Within ML-r²SCAN+rVV10, a (02-21)-oriented GdKCs2Br6 surface in R3 is found to have a valence band maximum below the vacuum level of 6.2 eV.